Estimates, from a fitted model

Table. ML-estimated band gap [eV].
Fe₂As₂PbO₇ is 2.18
Bi₂S₆O₂₁ is 4.27
Zr₀.₀₇Ti₀.₉₃Se₂ is 0.08
BaWMo3P2O16 is 2.05
AlP₀.₀₅Sb₀.₉₅ is 1.61
FeGeSe is 0.54
K₀.₁Ag₁.₉MoO₄ is 3.35
TmHAs₄SO₁₅ is 5.21
Be(YSe₂)₂ is 2.18
Pr₄Te₃O₄ is 1.62
Mg₁.₅₅Ti₀.₄₅N₂ is 2.73
CdAsSe₃ is 1.77
CdSnB₃As₅ is 1.10
Ce₂.₈₂Ho₀.₁₈SbO₇ is 3.03
Hg3Ag2Ge1.98Sn0.02Se8 is 1.22
Sc₀.₆Y₀.₄N is 1.37